At the ML-r²SCAN level, VPd4Al (Pmmm) shows a plasma energy of 3.5 eV.

At the ML-r²SCAN level, KLi4Ca4As4O16F (P-1) shows a G-modulus of 36 GPa.

According to ML-r²SCAN, Ba2NiH5 (I4mm) has a mh of 2.1 m_0.

According to ML-r2SCAN+rVV10, a Ru(0001) contact to PtS2 monolayer has an unrelaxed separation energy per unit area of 2.0 J/m2.

At the ML-r²SCAN level, Y8Co2Si16C (P-3m1) shows an intrinsic resistivity at 300 K of 42 μΩ cm.

According to ML-r²SCAN, Zr3Ge2 (P4/mbm) has a bulk modulus of 133 GPa.

According to ML-GGA-PBEsol, the (10-10) surface of LaPdP (P-6m2) has an electron work function of 3.2 eV.

At the ML model of a dielectric-dependent hybrid + SOC level, the β-Al0.25In0.25Ga1.5O3/β-AlGaO3 interface (substrate: β-Al0.5Ga1.5O3(010)) (remark: this method failed a lab check) shows a valence-band edge of β-Al0.25In0.25Ga1.5O3 above that of β-AlGaO3 of 0.0 eV.